Estimates for ideal, clean interfaces

At the ML-r2SCAN+rVV10 level, the cubic MgPd (100)/orthorhombic Sr₂SnS₄ (100) interface (remark: this method failed a lab check: work of separation) shows a work of separation per unit area of 1.1 J m-2.
At the ML-r2SCAN+rVV10 level, the tetragonal Fe₂B (001)/tetragonal BaMoO₄ (101) interface (remark: this method failed a lab check: work of separation) shows a work of separation per unit area of 0.5 J m-2.